Surrogate-model predictions for possibly hypothetical materials (not calculations).

Task: estimate the ML-HSE06 with spin–orbit coupling result for the InxAl1−xAs (x = 0.6875)/Al0.625Ga0.375As0.4375Sb0.5625 heterojunction, pseudomorphic on GaSb(001) (remark: this method failed a lab check).
Answer: hole barrier from the first layer into the second -0.27 eV

Q: What does ML-HSE06 with spin–orbit coupling give for the Si1−xGex (x = 0.96875)/Al0.8125Ga0.1875As0.8125Sb0.1875 heterojunction, pseudomorphic on GaAs(001) (remark: this method failed a lab check)?
A: The hole barrier from the first layer into the second is 0.73 eV.

Task: estimate the ML-HSE06 with spin–orbit coupling result for InP/In0.6875Al0.1875Ga0.125P on AlAs0.0625Sb0.9375(001) (remark: this method failed a lab check).
Answer: hole barrier from the first layer into the second -0.04 eV

Q: What does ML-HSE06 with spin–orbit coupling give for In0.5625Al0.1875Ga0.25As/In0.875Ga0.125As on InP(001) (remark: this method failed a lab check)?
A: The hole barrier from the first layer into the second is -0.20 eV.

Q: What does ML-HSE06 with spin–orbit coupling give for the Hg0.375Cd0.625S0.3125Te0.6875/Zn0.1875Mg0.8125Se0.125Te0.875 heterojunction, pseudomorphic on HgTe(001) (remark: this method failed a lab check)?
A: The hole barrier from the first layer into the second is 0.54 eV.

Task: estimate the ML-HSE06 with spin–orbit coupling result for the AlAs1−xSbx (x = 0.875)/InxGa1−xAs (x = 0.6875) heterojunction, pseudomorphic on InP(110) (remark: this method failed a lab check).
Answer: hole barrier from the first layer into the second 0.33 eV

Task: estimate the ML-HSE06 with spin–orbit coupling result for the GaAs1−xSbx (x = 0.8125)/AlAs heterojunction, pseudomorphic on InP(110) (remark: this method failed a lab check).
Answer: hole barrier from the first layer into the second 1.21 eV

Q: What does ML-HSE06 with spin–orbit coupling give for the Si1−xGex (x = 0.46875)/Si1−xGex (x = 0.09375) heterojunction, pseudomorphic on Si0.5Ge0.5(110) (remark: this method failed a lab check)?
A: The hole barrier from the first layer into the second is 0.22 eV.